Estimates, from a fitted model

For each compound: ML-estimated energy gap [electron-volts]; ML-estimated volume per atom V₀ [Å³]; ML-estimated elastic modulus E [GPa]; ML-estimated high-frequency relative permittivity
MoZn₂SO₇ | 4.4 13.81 55 3.2
Si₂.₂₅Ge₀.₇₅Sb₄O₁₂ | 4.3 14.58 86 3.7
Zn₁.₀₃Cu₁.₉₆₉₈Ag₀.₀₄₀₂Sn₀.₉₈Se₄ | 1.0 23.0 66 9
Bi₁.₆₇Sb₀.₃₃Te₃ | 0.15 33.3 49.0 37
Sn₂Ag₂BaSe₆ | 1.4 27.3 41.7 7.8
Co₀.₄Zn₀.₆TiO₃ | 2.4 10.45 192 4.9
Cs2MnSi3Te8 | 1.5 36.3 21.0 6.5
YSO | 2.7 17.21 121 5.0